Surrogate-model predictions

Task: estimate the estimated r2SCAN result for Ag_Ti–V_Ti pair in TiC (rock-salt).
Answer: migration barrier 4.8 eV

Task: estimate the ML-estimated HSE06 result for a complex of substitutional carbon on the zirconium sublattice and interstitial copper in monoclinic ZrO2.
Answer: binding energy of the pair in charge state -1 2.37 eV

Task: estimate the ML-predicted HSE06 result for a nearest-neighbor pair of lithium replacing a hafnium atom and a carbon atom occupying an oxygen site in monoclinic HfO2 [P21/c] (remark: shallow levels aren't counted).
Answer: position of the +3/+1 level above the VBM 2.36 eV

Q: What does ML-HSE06 give for a hafnium atom occupying an aluminum site next to interstitial hydrogen in zinc-blende AlAs [F-43m]?
A: The binding energy (positive if they attract) (between neutral defects) is 2.37 eV.

Task: estimate the ML-hybrid DFT (HSE06) result for a defect pair of interstitial vanadium and manganese on the molybdenum site in molybdenite (MoS2) [P63/mmc] (remark: shallow levels aren't counted).
Answer: (1+/0) level relative to the valence band maximum 0.98 eV

Q: What does estimated HSE06 give for the P_O-C_i pair in rock-salt MgO?
A: The energy gain upon P_O(-1) + C_i(+1) → P_O–C_i(0) is 2.13 eV.

Task: estimate the ML-HSE06 result for Al at a Zr site next to Cd in place of one Zr atom in HfZrO4 [Pc] (an ordered alloy).
Answer: binding energy (positive if they attract) (Al_Zr(0) + Cd_Zr(-1) → Al_Zr–Cd_Zr(-1)) 1.15 eV

Q: What does ML-estimated HSE06 give for the Ge_Al-Te_O complex in alpha-Al2O3?
A: The E_B (neutral) is 0.83 eV.

Q: What does estimated HSE06 give for diffusing Sb interstitials, q = -1 in rhombohedral LiTaO3?
A: The energy barrier for diffusion (excluding formation) is 0.8 eV.

Task: estimate the estimated HSE06 result for a Sn_Al substitution beside silicon substituting for lanthanum in rhombohedral LaAlO3 (remark: shallow levels aren't counted).
Answer: location of ε(-1/-2) above the valence band edge 5.16 eV

Task: estimate the ML-estimated HSE06 result for the O_i defect immediately neighbouring Ag on the Si sublattice in diamond cubic Si [Fd-3m] (remark: shallow levels aren't counted).
Answer: +1/0 charge-state transition energy above the VBM 0.3 eV

Q: What does surrogate HSE06 give for the F_C-Si_i complex in 4H-SiC [P63mc] (remark: shallow levels aren't counted)?
A: The +2/+1 charge-state transition energy above the VBM is 0.76 eV.

Q: What does ML-estimated HSE06 give for the K_Al-Li_Al pair in wurtzite AlN?
A: The charge-neutral pair binding energy is 2.19 eV.

Q: What does ML-HSE06 give for sodium on the cadmium site next to a P_Te substitution in zinc-blende CdTe [F-43m]?
A: The binding energy (positive if they attract) (Fermi level at the conduction band's bottom) is -0.15 eV.

Q: What does ML-HSE06 give for P at a site normally held by Ge next to an interstitial N atom in Ge-I?
A: The neutral complex dissociation energy is 1.12 eV.

Q: What does ML-HSE06 give for one Li atom in place of a host Ga atom paired with interstitial O at nearest-neighbour distance in β-Ga2O3 [C2/m]?
A: The binding energy (positive if they attract) (Li_Ga(+1) + O_i(+1) → Li_Ga–O_i(+2)) is 1.68 eV.

Task: estimate the surrogate HSE06 result for Mg in place of one Sn atom beside substitutional C on the Sn sublattice in alpha-SnO [P4/nmm] (remark: shallow levels aren't counted).
Answer: transition level above valence band (+2/0) 0.08 eV

Task: estimate the ML-estimated HSE06 result for one S atom in place of a host C atom with Cl at an interstitial site as its nearest neighbour in C [Fd-3m].
Answer: binding energy for E_F pinned at the valence band's top -2.34 eV

Q: What does ML-estimated HSE06 give for O on interstitial sites carrying total charge 0 in GaAs (zinc-blende)?
A: The energy barrier for diffusion (excluding formation) is 2.1 eV.

Q: What does ML-predicted HSE06 hybrid DFT give for a zinc-for-gallium substitution next to a vanadium interstitial in GaP (remark: shallow levels aren't counted)?
A: The transition level above valence band (+1/0) is 1.07 eV.

Task: estimate the surrogate r2SCAN result for interstitial zinc diffusion in Si3N4 [P63/m] (β-phase, charge +2).
Answer: rate-limiting migration barrier 0.04 eV

Task: estimate the ML-HSE06 result for Pd_i with charge +2 in SiO2 (α-quartz).
Answer: activation energy for migration 0.46 eV

Q: What does ML-predicted HSE06 give for the nearest-neighbour configuration of Li occupying one In site and Ge substituting for In in zinc-blende InP (remark: shallow levels aren't counted)?
A: The 0/-1 thermodynamic level (from VBM) is 0.16 eV.

Q: What does surrogate HSE06 give for a complex of Cr replacing a Ge atom and substitutional Mn on the Ge sublattice in SiGe, ordered as zinc blende (the real alloy is random)?
A: The E_B (neutral) is 0.26 eV.